Machine-learning estimates, not calculations

ML-predicted r²SCAN+rVV10 gives tetragonal Ti₅Te₄(110) on tetragonal CuBSe₂(110) (remark: this method failed a lab check: work of separation) a work of separation of 0.33 J/m². ML-predicted r²SCAN+rVV10 gives Pnma Co2Si(100) on I4/mmm SrGa4(103) a work of separation of 3.16 J/m².